Machine-learning estimates, not calculations

| formula | theory | remark | work of separation [J/m²] |
|---|---|---|---|
| Fm-3m DyH2(111) on R-3m Bi3Se4(0001) | estimated r²SCAN+rVV10 | - | 1.27 |
| film of Sb2Te(0001) (P-3m1) on RuAl(110) (Pm-3m) | estimated r²SCAN+rVV10 | - | 1.77 |
| film of Nb2C(100) (Pnma) on MgAu(110) (Pm-3m) | estimated r²SCAN+rVV10 | - | 2.45 |
| film of PtSb(10-11) (P63/mmc) on HgCdO2(11-1) (C2/m) | estimated r²SCAN+rVV10 | this method failed a lab check: work of separation | 1.1 |
| LaGaO3(010) with a Cr(110) overlayer | estimated r²SCAN+rVV10 | this method failed a lab check: a work of adhesion's change between two substrates | 2.99 |
| film of Cu3Au(100) (Pm-3m) on AgYTe2(001) (P-421m) | estimated r²SCAN+rVV10 | this method failed a lab check: work of separation | 1.37 |
| polar orthorhombic hafnia-structured HfO2(100) with an Al(111) overlayer | estimated r²SCAN+rVV10 | this method failed a lab check: a work of adhesion's change between two substrates | 1.16 |
| Fm-3m CaO(100) on I-4 BAsO4(100) | estimated r²SCAN+rVV10 | - | 0.5 |
| film of NbAs2(001) (C2/m) on Ga2AsP(112) (P-4m2) [zincblende (110)] | estimated r²SCAN+rVV10 | this method failed a lab check: work of separation | 1.82 |
| film of Co2FeAl(111) (Fm-3m) on TiS3(10-1) (P21/m) | estimated r²SCAN+rVV10 | this method failed a lab check: work of separation | 2.76 |
| P6/mmm LaZn5(10-10) on Fm-3m Ca(100) | estimated r²SCAN+rVV10 | - | 1.92 |
| film of HfB2(11-20) (P6/mmm) on ScAlO3(001) (Pnma) | estimated r²SCAN+rVV10 | this method failed a lab check: work of separation | 2.91 |
| R-3m UO2F2(0001) on C2/m As2Te3(001) | estimated r²SCAN+rVV10 | - | 0.25 |
| film of WSi2(101) (I4/mmm) on TaSi2(10-10) (P6422) | estimated r²SCAN+rVV10 | - | 3.45 |
| Pm-3n V3Si(110) on Pm-3m VIr3(110) | estimated r²SCAN+rVV10 | - | 7.02 |
| tetragonal zirconia-structured ZrO2(001) with an Al(111) overlayer | estimated r²SCAN+rVV10 | this method failed a lab check: a work of adhesion's change between two substrates | 1.27 |
| Pmmn CuTe(001) on F-43m TiNiSn(100) | estimated r²SCAN+rVV10 | this method failed a lab check: work of separation | 1.39 |
| film of MnIr(110) (P4/mmm) on Bi2TeO5(100) (Aem2) | estimated r²SCAN+rVV10 | this method failed a lab check: work of separation | 1.72 |
| film of WC(11-20) (P-6m2) on As(0001) (R-3m) | estimated r²SCAN+rVV10 | - | 1.82 |
| Fm-3m ScSe(100) on F-43m TbNiSb(100) | estimated r²SCAN+rVV10 | this method failed a lab check: work of separation | 1.35 |
| P4/mmm MnPt(101) on I41/amd YSi2(001) | estimated r²SCAN+rVV10 | - | 2.97 |
| film of InS(101) (Pnnm) on B6P(01-12) (R-3m) | estimated r²SCAN+rVV10 | - | 2 |
| film of WC(10-10) (P-6m2) on Nb3Se4(10-10) (P63/m) | estimated r²SCAN+rVV10 | - | 2.05 |
| film of PtSe2(0001) (P-3m1) on Rh(100) (Fm-3m) | estimated r²SCAN+rVV10 | - | 2.11 |
| film of Co2MnGe(100) (Fm-3m) on PdAs2(100) (Pa-3) | estimated r²SCAN+rVV10 | - | 3.01 |
| film of DyH2(110) (Fm-3m) on SrTl(100) (Pm-3m) | estimated r²SCAN+rVV10 | - | 1.13 |
| Cmcm TaB(111) on Cmce P(010) | estimated r²SCAN+rVV10 | this method failed a lab check: work of separation | 1.89 |
| P4/mmm Ba2Nb5O9(001) on R-3c InF3(11-20) | estimated r²SCAN+rVV10 | this method failed a lab check: work of separation | 1.58 |
| film of W(111) (Im-3m) on LaZn(110) (Pm-3m) | estimated r²SCAN+rVV10 | - | 3.36 |
| film of HfSi(110) (Pnma) on Sm(0001) (P63/mmc) | estimated r²SCAN+rVV10 | - | 2.59 |
| Ti-terminated PbTiO3(100) with a Pt3Sn(111) overlayer | estimated r²SCAN+rVV10 | this method failed a lab check: a work of adhesion's change between two substrates | 1.1 |
| film of Be(10-10) (P63/mmc) on Pt(100) (Fm-3m) | estimated r²SCAN+rVV10 | - | 5.41 |